Machine-learning estimates, not calculations

With surrogate hybrid DFT (HSE06), we obtain for a chromium–boron defect pair (Crᵢ–B_N) in h-BN a binding energy of the complex for neutral defects (isolated defects minus complex) of 4.72 eV.

With surrogate hybrid DFT (HSE06), we obtain for a titanium–nitrogen defect pair (Ti_Si–N_Si) in 4H-SiC a binding energy of the complex for neutral defects (isolated defects minus complex) of 0.45 eV.

With surrogate hybrid DFT (HSE06), we obtain for a strontium–molybdenum defect pair (Sr_Al–Mo_Al) in α-Al₂O₃ [R3̄c, #167] (remark: shallow levels aren't counted) an ε(−2/−3) − E_v of 7.94 eV.

With ML-hybrid DFT (HSE06), we obtain for a niobium–sodium defect pair (Nb_Zr–Na_Zr) in monoclinic ZrO₂ [P2₁/c, #14] a binding energy of the complex for (Na_Zr-Nb_Zr)⁺² formed from Na_Zr⁺¹ + Nb_Zr⁺¹ (isolated defects minus complex) of 0.01 eV.

With ML-predicted hybrid DFT (HSE06), we obtain for Sb on Hf's site next to a vacancy of Hf in HfZrO4 [Pc] (an ordered alloy) a binding energy of the complex for (Sb_Hf-V_Hf)⁺¹ formed from Sb_Hf⁺¹ + V_Hf⁰ (isolated defects minus complex) of 0.33 eV.

Calculations on vacancy-mediated arsenic diffusion on the titanium sublattice in TiN [Fm3̄m, #225] (rock-salt) with surrogate DFT (r2SCAN) yield a migration barrier of 3.44 eV.

With ML-estimated hybrid DFT (HSE06), we obtain for an antimony–gallium defect pair (Sb_Sn–Ga_Sn) in α-SnO a binding energy of the complex for (Ga_Sn-Sb_Sn)⁺¹ formed from Ga_Sn⁰ + Sb_Sn⁺¹ (isolated defects minus complex) of 0.09 eV.

Calculations on a magnesium–arsenic defect pair (Mg_In–As_In) in zinc-blende InP with estimated hybrid DFT (HSE06) (remark: shallow levels aren't counted) yield an ε(0/−1) − E_v of 1.15 eV.